Values estimated by a neural network for materials that may not exist.

Within an ML model of a dielectric-dependent hybrid + SOC, the interface of Na0.5Ag0.5NbO3 with strontium zirconate (substrate: KNbO3(001)) (remark: this method failed a lab check) is found to have a barrier height for electrons going from Na0.5Ag0.5NbO3 to SrZrO3 of 2.27 eV.
The (110) surface of Ac2MgZrS6 (actinium magnesium zirconium sulfide) [P21/c, monoclinic] was studied in ML-r2SCAN+rVV10, where its specific surface energy equals 0.88 J m-2.
amorphous Hf38As32Pb18Zr12 oxide was studied in ML-r2SCAN meta-GGA (remark: a learned potential made the glass), where its zero-frequency dielectric constant equals 15.2.
Na2PdTeS [Cm, monoclinic] was studied in ML-G0W0 with spin-orbit coupling, where its estimated bandgap equals 1.43 eV.
A S_As center in K3Ag3As2 (potassium silver arsenide) [R-3m, rhombohedral] was studied in ML-r2SCAN+rVV10 with HSE06 band edges (remark: further charges may be stable), where its E(+1/0) - E_VBM equals 1.58 eV.
Within ML-r2SCAN with HSE06 band edges, a V_As center in Sr9As16Te9 [Pmn21, orthorhombic] (in the growth limit that most favours this defect) (remark: further charges may be stable) is found to have a formation energy with the Fermi level at midgap of 0.96 eV.
the interface of K0.5Na0.5NbO3 with YLuO3 (substrate: Sr0.5Pb0.5Zr0.75Ge0.25O3(001)) was studied in an ML model of a dielectric-dependent hybrid + SOC (remark: this method failed a lab check), where its barrier height for holes going from K0.5Na0.5NbO3 to YLuO3 equals -0.09 eV.
orthorhombic dicobalt silicide (101)/hexagonal magnesium boron nitride (10-12) was studied in ML-r2SCAN+rVV10 with HSE06 band edges (remark: this method failed a lab check), where its n-type Schottky barrier equals 0.79 eV.
Hf7Ga8HF53 [P-1] was studied in ML-r2SCAN+rVV10, where its hole effective mass equals 23.4 m_e.
GaVF6 (gallium vanadium fluoride) [P-1, triclinic] was studied in ML-r2SCAN+rVV10, where its compression modulus equals 44.0 GPa.
intermetallic Ta7Fe [C2/m, monoclinic] was studied in ML-r2SCAN meta-GGA, where its E_f equals 0.02 eV atom⁻¹.
SrAl2C2 (strontium aluminum carbide) [P-3m1, trigonal] was studied in ML-HSE06 hybrid DFT, where its high-frequency dielectric constant ε_∞ equals 7.90.
Au2PtSi (gold platinum silicide) [P3m1, trigonal] was studied in ML-HSE06 hybrid DFT, where its estimated bandgap equals 0.00 eV.
the ThGaCl homobilayer was studied in ML-r2SCAN+rVV10 (remark: this method failed a lab check), where its energy per unit area required to separate the layers equals 0.285 J m-2.
Within ML-r2SCAN meta-GGA, the (001) surface of intermetallic SrMgPd [P21/c, monoclinic] is found to have a specific surface energy of 0.70 J m-2.
La6P2PoSe3 [P3m1, trigonal] was studied in ML-r2SCAN+rVV10, where its estimated bandgap equals 0.00 eV.
Within ML-r2SCAN meta-GGA, Ag2ZnGeS4 [I-4, tetragonal] is found to have an optical dielectric constant calculated with r2SCAN of 6.45.
the amorphous Si0.7P0.3O1.84N0.2/gallium nitride interface was studied in ML-r2SCAN with hybrid band edges (remark: a learned potential made the glass; this method failed a lab check), where its conduction band offset (barrier for electrons) equals 4.05 eV.
The (100) surface of BaCuVO4 (barium copper vanadium oxide) [P21, monoclinic] (from the bulk band edges) was studied in ML-HSE06 hybrid DFT, where its ionization potential (IP) equals 5.38 eV.
Within ML-r2SCAN meta-GGA, intermetallic Zr3Mo [Cmmm, orthorhombic] is found to have a compression modulus of 110 GPa.
Within ML-r2SCAN+rVV10 with HSE06 band edges, the antimonene monolayer/tantalum nitride (100) interface (remark: this method failed a lab check) is found to have an n-type Schottky barrier of 0.77 eV.
Within ML-r2SCAN+U+rVV10, BiFe3S6 (bismuth iron sulfide) [Pc, monoclinic] is found to have an E_f of -0.40 eV atom⁻¹.
R-3m Sb(01-15) on P41212 TeO2(101) was studied in ML-r2SCAN+rVV10 (remark: this method failed a lab check), where its work per unit area to separate the interface into two free surfaces equals 0.30 J m-2.
Within ML-r2SCAN+U, CeCrBO5 [C2/c, monoclinic] is found to have a hole effective mass of 3.3 m_e.
Within ML-r2SCAN meta-GGA, Ca2As2LaBi [I-42d, tetragonal] is found to have a static relative permittivity of 24.7.
intermetallic FeAu6Ga [I4/mmm, tetragonal] was studied in ML-r2SCAN meta-GGA, where its compression modulus equals 143 GPa.
Within an ML model of a dielectric-dependent hybrid + SOC, the interface of lead metastannate with BaHf0.75Sn0.25O3 (substrate: PbSnO3(001)) (remark: this method failed a lab check) is found to have a barrier height for electrons going from PbSnO3 to BaHf0.75Sn0.25O3 of 2.38 eV.
F vacancy in Ag3NbF8 [Pc] was studied in ML-r2SCAN+rVV10 with HSE06 band edges (remark: further charges may be stable), where its E(0/-1) - E_VBM equals 2.69 eV.
Within ML-r2SCAN meta-GGA, the (01-12) surface of Rb2ZnSiH6 [R-3m, rhombohedral] is found to have a specific surface energy of 0.13 J m-2.
the interface of β-Al1.25In0.5Ga0.25O3 with β-(Al0.625Ga0.375)2O3 (substrate: β-Al0.25Ga1.75O3(010)) was studied in an ML model of a dielectric-dependent hybrid + SOC (remark: this method failed a lab check), where its barrier height for electrons going from β-Al1.25In0.5Ga0.25O3 to β-Al1.25Ga0.75O3 equals 0.95 eV.
Ba18Sr6In6Ni2Ir3Ru [P42/mmc, tetragonal] was studied in ML-r2SCAN meta-GGA, where its plasma frequency ω_p equals 1.53 eV.
A Mn_Si center in barium tetragermanate-type BaSi4O9 [P321, trigonal] was studied in ML-r2SCAN with HSE06 band edges (remark: further charges may be stable), where its E(+1/0) - E_VBM equals 1.44 eV.